# Predictions of a model fitted to DFT (not simulated directly)

Hf<sub>12</sub>PbGe<sub>4</sub>C<sub>6</sub>P (P-6); ML-DFT-r2SCAN; B<sub>0</sub> 163 GPa
Ca<sub>5</sub>Si<sub>2</sub>RuRh<sub>5</sub> (P3m1); ML-DFT-r2SCAN; B<sub>0</sub> 87 GPa